1. In3Fe3Cu10NiO20 in Cm: ML-r2SCAN+U conduction-band effective mass 3.5 m_e
2. iron tetraboride on a cadmium telluride (001) substrate: ML-r2SCAN with HSE06 band edges (remark: this method failed a lab check) electron Schottky barrier 0.36 eV
3. stannite silver zinc tin sulfide (001)/tetragonal zirconia (001) junction: ML-r2SCAN+rVV10 (remark: this method failed a lab check) ideal work of separation (W_sep) 0.45 J/m²
4. BaSrC₂N₂ in Fd-3m, No. 227, neutral Ba vacancy (V_Ba), Ba-rich limit: ML-r2SCAN meta-GGA ΔEf 3.45 eV